README: all listed values are machine-learned estimates of what the stated method would give and should not be cited as calculations or measurements. Some random noise has been added.

Here the neutral-pair binding energy for SiGe, ordered as zinc blende (the real alloy is random) containing Al occupying one Ge site and a single Zn interstitial as nearest neighbours is given by ML-predicted HSE06 as 1.7 eV.
Note that the ML-predicted HSE06 complex binding energy (sum of the two neutral formation energies minus that of the neutral pair) for the 1NN complex of Sb substituting for O with C on the O sublattice in Si2N2O (Cmc21) is 1.96 eV.
The short answer is that the ML-predicted HSE06 pair binding strength (energy by which the neutral pair lies below its separate neutral constituents) for the 1NN complex of Co occupying one In site with the Cr-on-In substitution in In2O3 (Ia-3) is 0.25 eV.
In the case of an extra Na atom between lattice sites with a single Pt atom replacing Zn as its nearest neighbour in ZnTe (remark: all defects neutral), the binding energy from ML-predicted HSE06 is 0.93 eV.
In this work, the relaxed work of separation (impurity left on the energetically preferred surface) for the CuZn(110)-on-Co2Si-type Ni2Si(210) interface carrying 1/2 ML of H (remark: not checked against measurements) at the ML-predicted r2SCAN level is 1.6 J/m².
For germanium containing interstitial Au attached to a cluster of two Be substituted next to a vacancy, the ML-predicted HSE06 sequential binding energy (energy with which the preformed neutral cluster holds one further neutral interstitial) is 4.70 eV.
Applied to an interstitial Ta atom placed at the VGe2-on-SiGe(110) interface (remark: an idealized interface), ML-predicted r2SCAN gives the segregation energy (final minus initial energy as the dopant leaves the semiconductor interior for the best interface site) as about -2.3 eV.
This section concerns AlN containing Sn at a site normally held by Al and H at an interstitial site as nearest neighbours (remark: all defects neutral), whose pair binding energy in ML-predicted HSE06 is about 0.9 eV.
In the ML-predicted HSE06 description of the first-neighbour pair formed by Li at an interstitial site and a single Sc atom replacing Ge in SiGe, ordered as zinc blende (the real alloy is random), the association energy (energy released on pairing, with all species neutral) is about 1.33 eV.
